Surrogate-model predictions

ML-estimated r2SCAN+rVV10 gives tetragonal iron palladium (001) grown on C15 PrPt2(110) an ideal work of separation of 3.63 J m-2. ML-estimated r2SCAN+rVV10 gives Pm-3m ScRh3(111) on P-6m2 NbN(10-10) an ideal work of separation of 3.07 J m-2. ML-estimated r2SCAN+rVV10 predicts that P-3m1 La2O3(01-11) on P-3m1 MgI2(0001) has an ideal work of separation of 0.33 J m-2. ML-estimated r2SCAN+rVV10 predicts that titanium nitride (001) on ruthenium diboride (210) (remark: this method has passed no lab check, and failed one on pairs that react) has an ideal work of separation of 1.85 J m-2. ML-estimated r2SCAN+rVV10 gives Al3Sc(111) on TiO2-terminated strontium titanate (001) (remark: this method failed a lab check: a work of adhesion's change between two substrates) an ideal work of separation of 1.49 J m-2. ML-estimated r2SCAN+rVV10 gives cubic tantalum nitride (100) grown on rhombohedral KPrTe2(10-14) (remark: this method failed a lab check: work of separation) an ideal work of separation of 0.93 J m-2. ML-estimated r2SCAN+rVV10 predicts that hexagonal tungsten carbide (10-10) grown on orthorhombic vanadium monoboride (010) has an ideal work of separation of 6.74 J m-2. ML-estimated r2SCAN+rVV10 predicts that cubic FeNi3(100) grown on orthorhombic BaPd(010) has an ideal work of separation of 1.82 J m-2. ML-estimated r2SCAN+rVV10 predicts that cobalt(0001) on cobalt disilicide (111) (remark: this method has passed no lab check, and failed one on pairs that react) has an ideal work of separation of 3.85 J m-2. ML-estimated r2SCAN+rVV10 gives γ-Ni(100) grown on hexagonal Ti2AlC(0001) an ideal work of separation of 5.28 J m-2. ML-estimated r2SCAN+rVV10 predicts that cubic hafnium carbide (100) grown on cubic rubidium hexachlorotellurate (100) (remark: this method failed a lab check: work of separation) has an ideal work of separation of 0.3 J m-2. ML-estimated r2SCAN+rVV10 gives cubic barium oxide (100) grown on matlockite-type lead fluorobromide (001) an ideal work of separation of 0.3 J m-2. ML-estimated r2SCAN+rVV10 predicts that orthorhombic barium indate (100) grown on tetragonal InGaSb2(112) [zincblende (110)] has an ideal work of separation of 1.99 J m-2. ML-estimated r2SCAN+rVV10 predicts that trigonal titanium diselenide (0001) grown on tetragonal palladium sulfide (101) (remark: this method failed a lab check: work of separation) has an ideal work of separation of 0.43 J m-2. ML-estimated r2SCAN+rVV10 gives cubic boron arsenide (111)B grown on cubic zinc telluride (110) an ideal work of separation of 0.6 J m-2. ML-estimated r2SCAN+rVV10 gives Fm-3m CaSe(100) on Pna21 BiInO3(110) an ideal work of separation of 0.73 J m-2. ML-estimated r2SCAN+rVV10 gives cubic TaIr3(111) grown on rhombohedral KPrTe2(0001) (remark: this method failed a lab check: work of separation) an ideal work of separation of 0.56 J m-2. ML-estimated r2SCAN+rVV10 predicts that tetragonal Zr2Ni(110) grown on rhombohedral Sr3P2O8(0001) (remark: this method failed a lab check: work of separation) has an ideal work of separation of 1.52 J m-2. ML-estimated r2SCAN+rVV10 predicts that Cmcm ZrGe2(021) on I-42d CuGaSe2(110) (remark: this method failed a lab check: work of separation) has an ideal work of separation of 0.98 J m-2. ML-estimated r2SCAN+rVV10 predicts that body-centered cubic vanadium(100) grown on orthorhombic CaTi2O4(001) has an ideal work of separation of 2.84 J m-2. ML-estimated r2SCAN+rVV10 gives Cu(111) on NaTaO3(120) (orthorhombic perovskite structure) (remark: this method failed a lab check: a work of adhesion's change between two substrates) an ideal work of separation of 0.74 J m-2. ML-estimated r2SCAN+rVV10 predicts that cubic yttrium dihydride (111) grown on cubic LaZn(100) has an ideal work of separation of 1.55 J m-2. ML-estimated r2SCAN+rVV10 gives cubic PtSn2(110) grown on cubic boron phosphide (110) (remark: this method failed a lab check: work of separation) an ideal work of separation of 1.76 J m-2. ML-estimated r2SCAN+rVV10 gives C2/m Ni3Sn4(100) on P63/mmc Ta2AlC(0001) an ideal work of separation of 3.91 J m-2.